Surrogate-model predictions

When magnesium aluminate (110) deposited on potassium tantalate (110) is calculated with ML-r²SCAN+rVV10, the work of separation is 2.7 J/m².
When Y3TaO7(010) deposited on thallium fluoride (100) is calculated with ML-r²SCAN+rVV10, the work of separation is 0.56 J/m².